In2CaSe4 [Cmcm] / ML-HSE06 / estimated electronic band gap: 0.69 eV
C14H12N4 [C2] / ML-HSE06 / estimated electronic band gap: 3.66 eV
Sc11Zn6Cu13B2Ru5 [P-62m] / ML-HSE06 / estimated electronic band gap: 0.00 eV
Mg2Ba2RbF9 [R3m] / ML-HSE06 / estimated electronic band gap: 9.30 eV
Ca3PbCl8 [Pm-3m] / ML-HSE06 / estimated electronic band gap: 5.16 eV
CrScSb4Se8 [P-3m1] / ML-HSE06 / estimated electronic band gap: 0.53 eV
Np2O5 [P63/m] / ML-HSE06 / estimated electronic band gap: 2.59 eV
CuGa3MnScEuS6 [P3m1] / ML-HSE06 / estimated electronic band gap: 1.18 eV